{"compound": "Al0.125Ga0.875As0.625Sb0.375/In0.0625Ga0.9375As0.6875Sb0.3125 interface grown on Cd0.25Mg0.75Se(110)", "method": "ML-HSE06+SOC", "remark": "this method failed a lab check", "VBO (first layer − the second layer) [eV]": -0.03}